- ZnO(101̄0)/PtGa₂ interface: ML-r²SCAN interface energy 0.94 J/m²
- 4H-SiC(0001)/CoSn₂ interface: ML-r²SCAN interface energy 1.36 J/m²
- Si(111)/HfN interface: ML-r²SCAN interface energy 1.25 J/m²
- AlSb(110)/HfN interface: ML-r²SCAN interface energy 1.13 J/m²
- BeTe(001)/SrSi interface: ML-r²SCAN interface energy -0.93 J/m²
- AlGaAs₂(001)/TaC interface: ML-r²SCAN interface energy 1.29 J/m²
- 3C-SiC(110)/Ti₅Te₄ interface: ML-r²SCAN interface energy 1.88 J/m²
- GaAs(110)/ZrIr₃ interface: ML-r²SCAN interface energy 0.62 J/m²